Properties predicted by machine learning for materials that may not exist (not calculations)

With ML-r2SCAN+rVV10, we obtain for non-crystalline Al-Si-Sc-O-N (cation ratio Al:Si:Sc = 60:22:18, N/(N+O) = 0.16) (remark: a learned potential made the glass) a density of 3.12 g/cm³.

Calculations on largely disordered Ni3Zr on SiO2 with ML-r2SCAN (remark: a learned potential made the glass) yield a unrelaxed work of separation of 2.42 J/m².

Calculations on the interface of In0.9375Ga0.0625As0.5625Sb0.4375 with Al0.1875Ga0.8125Sb grown on AlSb(001) with ML-HSE06 with spin–orbit coupling (remark: this method failed a lab check) yield an electron barrier from the first layer into the second of 0.76 eV.

With ML-r2SCAN, we obtain for Zr3In on SiO2 (remark: a learned potential made the glass) a unrelaxed work of separation of 1.49 J/m².

Calculations on the (001) facet of Mg2VO3 [Immm, orthorhombic] with ML-r2SCAN+rVV10 yield a surface energy of 1.40 J/m2.

Calculations on CaPtAg [Imma, orthorhombic] with ML-r2SCAN yield a shear modulus of 41.7 GPa.

Calculations on La14Sb4As3Se3S4 [C2/m, monoclinic] with ML-r2SCAN+rVV10 yield a plasma frequency of 2.93 eV.

Calculations on Ni2AuSn [P-43m, cubic] with ML-r2SCAN yield a shear modulus of 28.2 GPa.

Calculations on trigonal BaSb2O6 (10-12) covered by tetragonal AlInP2 (100) [zincblende (110)] with ML-r2SCAN+rVV10 (remark: this method failed a lab check) yield a work of separation of 1.57 J/m².

With ML-r2SCAN+rVV10 with HSE06 band edges, we obtain for monolayer PtTe2 on NiSi2(111) (remark: this method failed a lab check) an electron barrier of 0.81 eV.

With ML-r2SCAN+U, we obtain for Sr4CrRuO8 [Cmmm, orthorhombic] a predicted band gap of 0.71 eV.

Calculations on a neutral P vacancy in Sn2P2Te6 [Pc] (P-rich) with ML-r2SCAN yield a defect formation energy of 1.08 eV.

Calculations on BaCrF5 [C2/c, monoclinic] with ML-r2SCAN+U yield a mean electron mass of 2.68 m_e.

Calculations on non-crystalline Ge–As–Se–S (47 at.% Ge, 10 at.% As, 7 at.% Se and 36 at.% S) with ML-r2SCAN with HSE06's shift (remark: a learned potential made the glass; this method failed a lab check) yield a predicted Tauc gap of 0.85 eV.

With ML-r2SCAN, we obtain for neutral V_Fe in Fe7Cu2 [Fmmm, orthorhombic] (iron-rich environment) a defect formation energy of 1.45 eV.

With ML-r2SCAN+rVV10, we obtain for orthorhombic La4O4Se3 (110) covered by cubic CsH (100) (remark: this method failed a lab check) a work of separation of 0.59 J/m².